Estimates, from a fitted model

For each compound: ML-estimated fundamental band gap [eV]; ML-estimated Debye temperature [K]; ML-estimated volume modulus [gigapascals]; ML-estimated formation enthalpy [eV/atom]
LiPS4Hg | 2.94 222 32.9 -0.62
EuGeO3 | 2.18 426 129 -2.6
OsSbO (P21/c) | 1.13 385 189 -0.69
K4Re2HgCl14 | 2.06 159 17.7 -1.4
Fe0.7N3Co0.3Cu3 | 0.86 351 132 0.21
K6Nb3.45Se25Ta0.55 | 1.48 167 18.3 -0.77
Cs2As2PdSe6 | 1.29 136 15.6 -0.60
Gd3Si2Ag3Se10 | 2.06 203 52 -1.1
LiNb0.18Sb0.82O3 | 4.02 545 113 -2.1
RbSbSe2O7 | 4.29 264 29.9 -1.4
DyNb0.92V0.08O4 | 4.55 427 170 -3.4
CdK2F4 | 6.86 295 40.2 -2.8
AsRuO0.2Se0.8 | 0.95 417 142 -0.53
CeK2N2 | 1.70 299 52 -0.8
CsGeBTe4 | 1.19 132 15.2 -0.33
Na0.5GePb1.4Ba0.35S4 | 2.11 203 31.8 -0.79
Ba6Al10S21 | 4.76 274 36.6 -1.9
MnNiIn2S6 | 1.08 264 54 -0.71
Cs2P2PtSe6 | 1.55 131 14.7 -0.70
Sr6Rb3Sb7Se18 | 1.54 178 26.7 -1.1
K3Ca4Hf8Sb3S26 | 1.88 231 35.8 -1.6
BOsS | 1.32 391 207 -0.39
ScBr0.15I2.85O9 | 4.37 259 36.0 -1.0
AlN0.8C0.2 | 5.05 927 196 -1.4